ML estimates for real and hypothetical materials

* YTiFe5Ge2Au (I-4m2), (001) surface: ML-r2SCAN meta-GGA tensile surface stress averaged over directions 1.50 N/m
* BaCeOF$_{4}$ (Fdd2, #43), (110) surface: ML-r2SCAN+U tensile surface stress averaged over directions 0.58 N/m
* Dy$_{2}$PdAl$_{6}$Si$_{4}$ (R-3m, #166), (10-11) surface: ML-r2SCAN meta-GGA tensile surface stress averaged over directions 0.75 N/m
* Ti10Si12Sb5 (P-6m2), (10-11) surface: ML-r2SCAN meta-GGA tensile surface stress averaged over directions 1.51 N/m
* Y$_{2}$MgGa$_{2}$ (P4/mbm, #127), (100) surface: ML-r2SCAN meta-GGA tensile surface stress averaged over directions 0.64 N/m
* SrGaGeF (P4/nmm), (100) surface: ML-r2SCAN meta-GGA tensile surface stress averaged over directions 0.14 N/m
* GaRhF$_{6}$ (R-3, #148), (10-14) surface: ML-r2SCAN+U tensile surface stress averaged over directions 0.32 N/m
* NaSn3Se6 (P21/m), (10-2) surface: ML-r2SCAN meta-GGA tensile surface stress averaged over directions 0.30 N/m
* Tc$_{3}$Te (Pm-3n, #223), (221) surface: ML-r2SCAN meta-GGA tensile surface stress averaged over directions 2.17 N/m
* Bi$_{3}$CaO$_{2}$ (P-3m1, #164), (0001) surface: ML-r2SCAN+rVV10 tensile surface stress averaged over directions 0.32 N/m
* TiSi$_{2}$ (P6$_{2}$22, #180), (0001) surface: ML-r2SCAN meta-GGA tensile surface stress averaged over directions 2.82 N/m
* LiPtGe (Pnma), (001) surface: ML-r2SCAN meta-GGA tensile surface stress averaged over directions 0.84 N/m
* La$_{4}$Zr$_{3}$O$_{12}$ (P-1, #2), (103) surface: ML-r2SCAN meta-GGA tensile surface stress averaged over directions 1.58 N/m
* Sr$_{3}$Ir (Pnma, #62), (100) surface: ML-r2SCAN meta-GGA tensile surface stress averaged over directions 0.59 N/m
* Ti$_{6}$Si$_{7}$Br$_{3}$ (Pmmn, #59), (010) surface: ML-r2SCAN meta-GGA tensile surface stress averaged over directions 0.39 N/m
* Hf2N2Se (Immm), (112) surface: ML-r2SCAN meta-GGA tensile surface stress averaged over directions 1.79 N/m
* Cd$_{2}$BeO$_{3}$ (Cmc2$_{1}$, #36), (100) surface: ML-r2SCAN meta-GGA tensile surface stress averaged over directions -0.47 N/m
* ScPt$_{2}$Zn (Fm-3m, #225), (111) surface: ML-r2SCAN meta-GGA tensile surface stress averaged over directions 1.95 N/m
* Co$_{2}$B (I4/mcm, #140), (101) surface: ML-r2SCAN meta-GGA tensile surface stress averaged over directions 2.63 N/m
* Cs$_{6}$ScP$_{3}$ (P2$_{1}$/m, #11), (001) surface: ML-r2SCAN+rVV10 tensile surface stress averaged over directions 0.33 N/m
* Al$_{3}$Ga$_{15}$Sb$_{14}$As$_{4}$ (P-4, #81), (101) surface: ML-r2SCAN+rVV10 tensile surface stress averaged over directions 1.26 N/m
* La3In (Pm-3m), (111) surface: ML-r2SCAN meta-GGA tensile surface stress averaged over directions 0.73 N/m
* Sc(SeO4)F (C2/c), (010) surface: ML-r2SCAN+U tensile surface stress averaged over directions 0.43 N/m
* CuNi (P213), (210) surface: ML-r2SCAN meta-GGA tensile surface stress averaged over directions 1.94 N/m